trigonal AsMgS3 [P-31m] was studied in ML-PBEsol+U (remark: without LO-TO splitting), where its highest Γ-point phonon frequency equals 424 1/cm. Within ML-DFT (r2SCAN), monoclinic Cs4ORb2 [P21/m] (remark: without LO-TO splitting) is found to have a highest Γ-point phonon frequency of 261 1/cm. Within ML-DFT (r2SCAN), orthorhombic InS6SbSn [C222] (remark: without LO-TO splitting) is found to have a highest Γ-point phonon frequency of 354 1/cm. Within ML-r²SCAN+U+rVV10, trigonal F2FeO6Te2 [P-3] (remark: without LO-TO splitting) is found to have a highest Γ-point phonon frequency of 795 1/cm. Within ML-DFT (r2SCAN), cubic RhTeTi [F-43m] (remark: without LO-TO splitting) is found to have a highest Γ-point phonon frequency of 205 1/cm. Mn6Tc16Si7 [Fm-3m] was studied in ML-DFT (r2SCAN) (remark: without LO-TO splitting), where its highest Γ-point phonon frequency equals 405 1/cm. Within ML-r²SCAN+rVV10, triclinic As3Ca5F6HfRb [P-1] (remark: without LO-TO splitting) is found to have a highest Γ-point phonon frequency of 426 1/cm. orthorhombic Cu2FeGaS4 [P2221] was studied in ML-DFT (r2SCAN) (remark: without LO-TO splitting), where its highest Γ-point phonon frequency equals 374 1/cm.